Estimated by a model fitted to DFT

Q: What does surrogate r2SCAN give for the Nb_Ag-V_Ag pair in fcc Ag?
A: The activation energy for migration is 0.64 eV.

Q: What does surrogate r2SCAN give for Bi in interstitial configuration in the +1 charge state in BAs (F-43m) (zinc-blende)?
A: The migration barrier is 1.85 eV.

Q: What does ML-r2SCAN give for Co migration by the vacancy mechanism in SiC (P63mc) (4H, on Si's site, paired with a vacancy of Si, charge +1)?
A: The activation energy for migration is 5.19 eV.

Task: estimate the estimated HSE06 result for the +2 state of Hf on interstitial sites in ZnS (F-43m) (zinc-blende).
Answer: energy barrier for diffusion (excluding formation) 1.36 eV

Task: estimate the ML-predicted r2SCAN result for interstitial Sc atoms in the +3 charge state in Y2O3 (bixbyite).
Answer: hopping barrier for long-range diffusion 1.7 eV

Q: What does ML-estimated r2SCAN give for Li_C with a neighbouring V_C in rock-salt TaC?
A: The migration energy is 3.69 eV.

Task: estimate the estimated r2SCAN result for F_O with a neighbouring V_O, q = +3 in Sc2O3 (Ia-3) (bixbyite).
Answer: long-range migration barrier 1.1 eV

Task: estimate the ML-estimated r2SCAN result for vanadium migration by the vacancy mechanism in Co (P63/mmc) (hcp, on Co's site, paired with a vacancy of Co).
Answer: migration barrier 0.8 eV

Task: estimate the ML-estimated r2SCAN result for Mn interstitial in charge state 0 in ZnO (P63mc) (wurtzite).
Answer: migration enthalpy 0.6 eV

Task: estimate the ML-predicted r2SCAN result for the Zn interstitial with charge +1 in orthorhombic Si2N2O.
Answer: migration energy 0.51 eV

Task: estimate the ML-estimated r2SCAN result for interstitial W atoms with charge +1 in GaP (zinc-blende).
Answer: diffusion barrier 1.18 eV

Q: What does ML-estimated r2SCAN give for Se migration by the vacancy mechanism in Ge (Fd-3m) (diamond-cubic, on Ge's site, paired with a vacancy of Ge, charge -2)?
A: The hopping barrier for long-range diffusion is 1.24 eV.

Q: What does ML-HSE06 give for interstitially diffusing He carrying total charge +2 in β-Si3N4?
A: The energy barrier for diffusion (excluding formation) is 0.4 eV.

Task: estimate the ML-estimated HSE06 result for Si migration by the interstitial mechanism in HfO2 (Pca21) (polar orthorhombic, charge +2).
Answer: migration barrier 1.9 eV

Q: What does estimated r2SCAN give for substitutional Fe on the Ga sublattice diffusing with a Ga vacancy [-5] in zinc-blende GaAs?
A: The migration enthalpy is 1.85 eV.

Q: What does ML-estimated r2SCAN give for the Be interstitial, q = 0 in BN (zinc-blende)?
A: The energy barrier for diffusion (excluding formation) is 1.39 eV.

Q: What does ML-predicted r2SCAN give for vacancy-assisted W on Ga sites (with V_Ga) [-2] in Ga2O3 (C2/m) (β-phase)?
A: The rate-limiting migration barrier is 2.82 eV.

Q: What does ML-predicted r2SCAN give for Ge_N–V_N pair in TaN (P-6m2) (WC-type)?
A: The hopping barrier for long-range diffusion is 5.19 eV.

Task: estimate the ML-predicted HSE06 result for Mo interstitial [+3] in ZrO2 (tetragonal).
Answer: rate-limiting migration barrier 2.65 eV

Task: estimate the surrogate r2SCAN result for F migration by the interstitial mechanism in Al2O3 (C2/m) (θ-phase, charge +1).
Answer: activation energy for migration 1.29 eV

Task: estimate the surrogate r2SCAN result for the interstitial Ti atom in the +3 charge state in SnO (P4/nmm) (tetragonal).
Answer: migration barrier 1 eV

Task: estimate the ML-HSE06 result for interstitial Ge [0] in Y3Al5O12 (Ia-3d) (garnet).
Answer: diffusion barrier 0.69 eV

Task: estimate the ML-estimated r2SCAN result for diffusing Al interstitials in charge state -1 in C (diamond-cubic).
Answer: energy barrier for diffusion (excluding formation) 2.64 eV

Q: What does ML-estimated r2SCAN give for P hopping via vacancies in Cu (Fm-3m) (fcc, on Cu's site, paired with a vacancy of Cu)?
A: The migration barrier is 0.76 eV.